# Values estimated by a neural network for real and hypothetical materials

Within ML-DFT (r2SCAN), the HfZn2/Si(100) contact is found to have an interfacial energy of 0.47 J m-2.